Neither calculated nor measured, every value below is a machine-learned model's estimate of what the named method would find. Some random noise has been added.

As for a film of Al(001) on orthorhombic perovskite-type LaScO₃(100) with 2.2 atoms of B per square nanometre at the interface (remark: this method failed a lab check: a work of adhesion's change between two substrates), the relaxed separation work with ML-predicted r²SCAN+rVV10 comes out at 1.3 J/m².
With exchange and correlation described by ML-predicted r²SCAN+rVV10, the separation energy per unit area (after relaxation, impurity kept on the side that minimizes the energy) for a layer of Pb(111) on a substrate of X1 oxyorthosilicate-type La₂SiO₅(100) with F at 7.6 atoms per nm² sandwiched between them (remark: this method failed a lab check: a work of adhesion's change between two substrates) is 1.0 J/m².
Estimated relaxed separation work (lower of the values for leaving the impurity on the film or on the substrate) for Ti-terminated 312 MAX-type Ti₃AlC₂(0001) coated with TiN(001), with an amount of Al equivalent to 1/2 ML at the boundary (remark: not checked against measurements) (ML-predicted DFT-r2SCAN): 1.3 J/m².
If you need the relaxed separation work (lower of the values for leaving the impurity on the film or on the substrate) for the Cr(110)-on-TaN-terminated TaN(112̄1) (ε-TaN type) interface carrying B at 4.3 atoms per nm² (remark: not checked against measurements), ML-predicted DFT-r2SCAN gives 3.7 J/m².
For a film of TiN(001) on ZrO₂(1̄11) (baddeleyite type) with a sheet density of 1.1e15 Cl atoms per cm² at the interface (remark: this method failed a lab check: a work of adhesion's change between two substrates), we find the ML-predicted r²SCAN+rVV10 separation energy per unit area (after relaxation, impurity kept on the side that minimizes the energy) to be 0.49 J/m².
When a film of Pb(001) on C40-type TaSi₂(112̄1) with Cl at 3.5 atoms per nm² at the interface (remark: not checked against measurements) is treated with ML-predicted DFT-r2SCAN, the work of separation (relaxed, with the impurity staying on whichever surface gives the lower energy) is 0.3 J/m².
Turning to the W(110)/X2 oxyorthosilicate-type Y₂SiO₅(1̄11) boundary decorated with 3/4 ML of Cr (remark: not checked against measurements), the ML-predicted DFT-r2SCAN relaxed work of separation (impurity left on the energetically preferred surface) amounts to about 2.0 J/m².
The relaxed adhesion energy (work per area to split the interface, minimized over which surface keeps the impurity) for the Ag(001)/rutile-type MgF₂(100) interface with 11.9 atoms of F per square nanometre (remark: not checked against measurements), according to ML-predicted DFT-r2SCAN, is 0.70 J/m².
With ML-predicted r²SCAN+rVV10, the film-substrate work of separation (including relaxation, with the impurity remaining on the surface where it is more stable) for TiN(001) on Fe2P-type Pd₂Si(112̄1) with an amount of F equivalent to 0.29 ML between them (remark: this method has passed no lab check, and failed one on pairs that react) is 0.92 J/m².
With ML-predicted r²SCAN+rVV10, the work of adhesion (energy per area to part the interface into relaxed surfaces, leaving the impurity where the energy is lower) for Pd(111) bonded to Pt-terminated delafossite-type PtCoO₂(0001) with 8.3 atoms of O per square nanometre in between (remark: this method has passed no lab check, and failed one on pairs that react) is 3.3 J/m².
For a system consisting of In(101) on aluminium diboride-type ScB₂(101̄1) with 2.4 Si atoms per square nanometre trapped beneath the film (remark: this method has passed no lab check, and failed one on pairs that react), the ML-predicted r²SCAN+rVV10 relaxed separation work is 1.21 J/m².
Our ML-predicted r²SCAN+rVV10 estimate of the work of separation (relaxed separated slabs minus the joined interface, per unit area, with the impurity on its preferred side) for the In(101)/C49-type ZrSi₂(001) junction incorporating a sheet density of 1.0e15 H atoms per cm² (remark: this method has passed no lab check, and failed one on pairs that react) is 0.84 J/m².
For reference, the ML-predicted r²SCAN+rVV10 separation energy per unit area (after relaxation, impurity kept on the side that minimizes the energy) for a layer of Ba(110) on a substrate of bixbyite-type Sc₂O₃(110) with 13.2 atoms of F per square nanometre sandwiched between them (remark: this method failed a lab check: a work of adhesion's change between two substrates) is 1.2 J/m².
The relaxed work of separation (impurity left on the energetically preferred surface) obtained with ML-predicted DFT-r2SCAN for the W(110)/rock salt-type NaF(001) stack with 2.4 Ti atoms per square nanometre between the layers (remark: not checked against measurements) is about 0.3 J/m².
In ML-predicted DFT-r2SCAN, the separation energy per unit area (after relaxation, impurity kept on the side that minimizes the energy) associated with SiO₂(001) (α-cristobalite type) covered first with N at a coverage of 0.70 ML and then with Al₃Sc(111) (remark: not checked against measurements) is 2.8 J/m².
ML-predicted DFT-r2SCAN interfacial work of separation (both surfaces relaxed, impurity retained by the one that binds it more strongly) for NiAl(110) on MnP-type NiSi(111) with B at 4.4 atoms per nm² trapped beneath the film (remark: not checked against measurements): 2.4 J/m².
